formula; symmetry; method; result
orthorhombic Na2Si2Se5; Pbcn, No. 60; ML-r²SCAN; electronic permittivity 4.5
triclinic Li4BeTl2Sn2Te8; P1, No. 1; ML-r²SCAN; electronic permittivity 8
MoS7F48; Im-3m; ML-HSE06; electronic permittivity 1.9
Ac2ZnO4; I4/mmm; ML-PBE0; electronic permittivity 4.2
orthorhombic RbKAgSeCl; Pnc2, No. 30; ML-r²SCAN; electronic permittivity by r2SCAN 4.0
monoclinic Sr3Cr2HfO9; C2, No. 5; ML-HSE06; electronic permittivity 5.3
hexagonal NaHoTiO4; P-6m2, No. 187; ML-HSE06; electronic permittivity 3.8
BaCdGa4O8; Imm2; ML-r²SCAN; electronic permittivity by r2SCAN 3.5
rhombohedral HgGeO3; R-3, No. 148; ML-r2SCAN+U; electronic permittivity 5.0
tetragonal CaHg5Zn2S8; P-42m, No. 111; ML-HSE06; electronic permittivity 6.3
cubic Pd2Tl2O7; Fd-3m, No. 227; ML-r²SCAN; electronic permittivity 10
monoclinic ZrTeO5; C2/c, No. 15; ML-HSE06; electronic permittivity 4.0